Compound & Symmetry & System & Functional & Remark & Result \\
\hline
orthorhombic La₅AsTe₄ & Immm, no. 71 & vacancy-mediated La self-diffusion, path: the easiest & ML-r²SCAN on a learned potential's paths & - & diffusion barrier 1.80 eV \\
Se₀.₆₃Ge₀.₂₆Si₀.₁₁ glass & - & - & an ML model of a learned potential & - & density ρ 3.88 g/cm³ \\
CsRb2Be3H6Br9 & C2/c & - & ML-HSE06 & - & estimated band gap 6.07 eV \\
orthorhombic Gd₂(ON₂)NI & Cmmm, no. 65 & - & ML-HSE06 & - & estimated band gap 1.97 eV \\
Ga₀.₁₈₇₅In₀.₈₁₂₅P/CdSe₀.₃₁₂₅S₀.₆₈₇₅ heterostructure on a (001) InP substrate & - & - & ML-HSE06 with spin–orbit coupling & this method failed a lab check & valence band step from the second layer to the first layer 0.69 eV \\
cubic Li₂S(111)/orthorhombic Bi₂TeO₅(100) interface & - & - & ML-r²SCAN+rVV10 with HSE06 band edges & - & valence band step from the substrate to the film 0.89 eV \\
tetragonal Fe₄Nb₃Al₉ & P4/mmm, no. 123 & - & ML-r²SCAN & - & bulk elastic modulus 137 GPa \\
orthorhombic Mg₂GeS₄ & Pnma, no. 62 & - & ML-HSE06 & - & ion-clamped dielectric constant 4.80 \\